Estimates for ideal, clean interfaces

Q: What does ML-estimated r2SCAN+rVV10 give for cubic CaTe(100)/tetragonal RuIn3(001)?
A: The work per unit area to separate the interface into two free surfaces is 0.53 J/m^2.

Q: What does ML-estimated r2SCAN+rVV10 give for cubic Ca3SnO(100)/B1 CdO(100)?
A: The work per unit area to separate the interface into two free surfaces is 1.27 J/m^2.

Q: What does ML-estimated r2SCAN+rVV10 give for tetragonal Ti3Ge(110)/rhombohedral LaAlO3(10-14) (remark: this method failed a lab check: work of separation)?
A: The work per unit area to separate the interface into two free surfaces is 1.73 J/m^2.

Task: estimate the ML-estimated r2SCAN+rVV10 result for cubic LaB6(111)/cubic ScPd3(111).
Answer: work per unit area to separate the interface into two free surfaces 3.51 J/m^2